Values estimated by a neural network for possibly hypothetical materials.

| Crystal | Symmetry | System | Theory | Remark | Ionization potential [eV] |
|---|---|---|---|---|---|
| Ag3VSeO3 | R3c | (11-20) surface, from the bulk band edges | ML-HSE06 | - | 5.79 |
| Sr$_{4}$ScMoO$_{8}$ | P2/m | (100) facet, from the bulk band edges | ML-HSE06 | - | 3.26 |
| Lu(OH)$_{2}$Br | P2$_{1}$/m | (10$\bar{2}$) facet, from the bulk band edges | ML-r2SCAN | - | 6.60 |
| NiAl$_{4}$O$_{7}$ | C2/c | (100) facet, from the bulk band edges | ML-r2SCAN | - | 7.26 |
| Ag$_{2}$TiO$_{3}$ (silver titanate) | C2/c | (110) facet, from the bulk band edges | ML-r2SCAN | - | 5.64 |
| La2GeSe2S4 | P21/c | (112) surface, from the bulk band edges | ML-r2SCAN | - | 5.57 |
| Sc$_{2}$OSe$_{2}$ | Pnma | (101) facet, from the bulk band edges | ML-HSE06 | - | 6.27 |
| K$_{5}$AgF$_{10}$ | P1 | (11$\bar{2}$) facet, from the bulk band edges | ML-HSE06 | - | 8.53 |
| MgNb$_{2}$O$_{4}$ | Pm | (001) facet, from the bulk band edges | ML-r2SCAN | - | 3.23 |
| Ba$_{2}$Sr$_{2}$SnGeS$_{8}$ | P2$_{1}$/m | (010) facet, from the bulk band edges | ML-r2SCAN+rVV10 | - | 5.89 |
| MgMn7Te8 | F-43m | (110) surface, from the bulk band edges | ML-r2SCAN+rVV10 | - | 5.80 |
| RbSb$_{2}$F$_{12}$ | P$\bar{1}$ | (01$\bar{1}$) facet, from the bulk band edges | ML-HSE06 | - | 11.80 |
| LaTcO$_{5}$ | P4/nmm | (201) facet, from the bulk band edges | ML-HSE06 | - | 8.03 |
| ZnHf(BO$_{3}$)$_{2}$ | R$\bar{3}$ | (0001) facet, from the bulk band edges | ML-r2SCAN | - | 6.78 |
| RbCdBr3 | Pnma | (011) surface, from the bulk band edges | ML-r2SCAN+rVV10 | - | 6.89 |
| tetragonal lutetium pyrogermanate | - | (103) facet, from the bulk band edges | ML-r2SCAN | - | 7.72 |
| CaZrN2 | R-3m | (01-12) surface, from the bulk band edges | ML-r2SCAN | - | 3.30 |
| K2GdScS4 | P2/m | (001) surface, from the bulk band edges | ML-r2SCAN | - | 2.10 |
| KNaSrSi$_{4}$O$_{10}$ | P$\bar{1}$ | (010) facet, from the bulk band edges | ML-r2SCAN | - | 6.01 |
| Si$_{3}$Sn$_{3}$TeS$_{11}$ | P$\bar{1}$ | (100) facet, from the bulk band edges | ML-HSE06 | - | 6.34 |
| CaPdSeO$_{6}$ | P312 | (0001) facet, from the bulk band edges | ML-HSE06 | - | 5.63 |
| Mg$_{14}$CoVO$_{16}$ | Pmmm | (012) facet, from the bulk band edges | ML-HSE06 | - | 3.42 |
| C$_{9}$H$_{12}$Cu$_{2}$N$_{8}$O$_{3}$ | P$\bar{1}$ | (2$\bar{1}$1) facet, from the bulk band edges | ML-HSE06 | - | 6.26 |
| HoSeF | Pnma | (013) facet, from the bulk band edges | ML-r2SCAN | 4f levels left out | 6.04 |